Properties predicted by machine learning.

formula & symmetry & functional & plasma frequency ω_p [eV] \\
\hline
La₂Ga₄Sn₃O₂ & I4/mmm & ML-r²SCAN & 3.85 \\
TiCoPt & Pmmn & ML-r²SCAN & 3.08 \\
LaYMg2Al4Fe2 & Cmcm & ML-r²SCAN & 2.21 \\
BaPd₂Al₉ & P6/mmm & ML-r²SCAN & 4.01 \\